Mg27S26Cl (F-43m) by ML-HSE06 → estimated band gap E_g 0.00 eV